I4/mcm Ta2B(001)/R3m InGaZnO4(11-20) interface / ML-r2SCAN+rVV10 (remark: this method failed a lab check) / work of separation 3.19 J/m²
Fm-3m RbF(100)/P63/mmc V2AlC(0001) interface / ML-r2SCAN+rVV10 (remark: this method failed a lab check) / work of separation 0.81 J/m²
Fd-3m MgRh2O4(111)/Cmcm BaZnOS(010) interface / ML-r2SCAN+rVV10 (remark: this method failed a lab check) / work of separation 1.41 J/m²
P4/ncc Sr3SiO5(110)/R-3 HfNiF6(01-12) interface / ML-r2SCAN+rVV10 (remark: this method failed a lab check) / work of separation 1.28 J/m²
Fm-3m Pt(100)/Cmcm SnSe(010) interface / ML-r2SCAN+rVV10 (remark: this method failed a lab check) / work of separation 2.19 J/m²
P3121 GeO2(10-11)/P4mm BaTiO3(100) interface / ML-r2SCAN+rVV10 (remark: this method failed a lab check) / work of separation 1.73 J/m²
Fddd TiSi2(001)/I-42d AgAlS2(101) interface / ML-r2SCAN+rVV10 (remark: this method failed a lab check) / work of separation 1.39 J/m²
Amm2 BaTiO3(010)/Fm-3m ScN(100) interface / ML-r2SCAN+rVV10 (remark: this method failed a lab check) / work of separation 0.89 J/m²
Fm-3m CaSe(100)/P63mc ZnO(0001)A interface / ML-r2SCAN+rVV10 (remark: this method failed a lab check) / work of separation 1.54 J/m²
Fm-3m DyH2(110)/C2/c Nb2O5(111) interface / ML-r2SCAN+rVV10 (remark: this method failed a lab check) / work of separation 2.20 J/m²
I41/amd BaCu2O2(001)/P-4m2 AlGaAs2(100) [zincblende (110)] interface / ML-r2SCAN+rVV10 (remark: this method failed a lab check) / work of separation 1.07 J/m²
P21/c Ag2SiS3(001) on Fm-3m TiN(100) / ML-r2SCAN+rVV10 (remark: this method failed a lab check) / work of separation 0.78 J/m²
P-3m1 Co2AlSi2(01-11)/Fd-3m C(110) interface, fit 2 / ML-r2SCAN+rVV10 (remark: this method failed a lab check) / work of separation 3.66 J/m²
P4/nmm ThOSe(001)/Pna21 MgSiN2(010) interface / ML-r2SCAN+rVV10 (remark: this method failed a lab check) / work of separation 0.78 J/m²
Pm-3m ScPd3(100) on P4/nmm PrSF(001) / ML-r2SCAN+rVV10 (remark: this method failed a lab check) / work of separation 1.89 J/m²
Pm-3m Ti3AlN(110)/Fm-3m Al(111) interface / ML-r2SCAN+rVV10 (remark: this method failed a lab check) / work of separation 3.70 J/m²
Pmmn CuTe(001)/Fm-3m Na2Se(111) interface / ML-r2SCAN+rVV10 (remark: this method failed a lab check) / work of separation 0.25 J/m²
Fddd TiSi2(111)/Fm-3m Cu(100) interface / ML-r2SCAN+rVV10 (remark: this method failed a lab check) / work of separation 2.85 J/m²
C2/m CoGe(100)/P63/m Ta3Sb4(11-20) interface / ML-r2SCAN+rVV10 (remark: this method failed a lab check) / work of separation 2.11 J/m²
I4/mmm TiAl3(112) on R-3 ZnSnF6(11-20) / ML-r2SCAN+rVV10 (remark: this method failed a lab check) / work of separation 1.81 J/m²
Pnma LaFeO3(100)/R-3m B(11-20) interface / ML-r2SCAN+rVV10 (remark: this method failed a lab check) / work of separation 2.60 J/m²
I-4 Ni3P(110)/I41/a HfGeO4(001) interface / ML-r2SCAN+rVV10 (remark: this method failed a lab check) / work of separation 0.98 J/m²
P6/mmm MgB2(0001) on Imma Zn2SnO4(101) [spinel (111)] / ML-r2SCAN+rVV10 (remark: this method failed a lab check) / work of separation 2.59 J/m²
P63/mmc MnBi(10-10)/F-43m ZnTe(110) interface / ML-r2SCAN+rVV10 (remark: this method failed a lab check) / work of separation 0.61 J/m²
Fd-3m NdPt2(110)/F-43m InP(111)A interface, fit 2 / ML-r2SCAN+rVV10 (remark: this method failed a lab check) / work of separation 2.40 J/m²
Pnma BeAl2O4(100)/R-3m AgScO2(01-12) interface / ML-r2SCAN+rVV10 (remark: this method failed a lab check) / work of separation 1.67 J/m²
P4/nmm HfSiS(001)/Fm-3m Cu(100) interface / ML-r2SCAN+rVV10 (remark: this method failed a lab check) / work of separation 1.38 J/m²
P4/mmm MnIr(110)/Pnma Sb2Se3(100) interface / ML-r2SCAN+rVV10 (remark: this method failed a lab check) / work of separation 2.24 J/m²
Pm-3m PrCd(100) on Pm-3m BaZrO3(100) / ML-r2SCAN+rVV10 (remark: this method failed a lab check) / work of separation 1.92 J/m²
F-43m BP(100) on P213 FeSi(110) / ML-r2SCAN+rVV10 (remark: this method failed a lab check) / work of separation 3.45 J/m²
R-3m CuRhO2(10-14)/Pm-3m BaSnO3(110) interface / ML-r2SCAN+rVV10 (remark: this method failed a lab check) / work of separation 1.89 J/m²
P63/mmc Ti2AlC(0001)/Fm-3m Cu(110) interface / ML-r2SCAN+rVV10 (remark: this method failed a lab check) / work of separation 4.04 J/m²